Predictions of a model fitted to DFT (not first-principles results)

Q: What does ML-r2SCAN give for SrNdGaO4 (No. 33) (temp. 300 K)?
A: The isotopically pure lattice thermal conductivity is 2.52 W/(m K).

Q: What does ML-r2SCAN give for Li4RaB2N4 (No. 15) (temp. 300 K)?
A: The isotopically pure lattice thermal conductivity is 1.82 W/(m K).

Task: estimate the ML-r2SCAN result for SrZn3WO8 (R-3) (at 300 K).
Answer: isotopically pure lattice thermal conductivity 1.52 W/(m K)

Q: What does ML-r2SCAN give for Pr2AlO3N (No. 12) (temp. 300 K)?
A: The isotopically pure lattice thermal conductivity is 4.8 W/(m K).

Task: estimate the ML-r2SCAN result for C14H10N4O6S (No. 2) (temperature: 300).
Answer: mean lattice thermal conductivity with one isotope of each element at 300 K by the Boltzmann equation in r2SCAN 1.54 W/(m K)

Q: What does ML-r²SCAN+U give for Sr2Mn2SnO8 (No. 12) (temp. 300 K)?
A: The isotopically pure lattice thermal conductivity is 11.1 W/(m K).

Q: What does ML-r2SCAN give for LaCuTe2 (No. 166) (temp. 300 K)?
A: The isotopically pure lattice thermal conductivity is 2.54 W/(m K).

Task: estimate the ML-r2SCAN result for NaLi3La4F16 (Cmcm) (temperature: 300).
Answer: mean lattice thermal conductivity with one isotope of each element at 300 K by the Boltzmann equation in r2SCAN 1.73 W/(m K)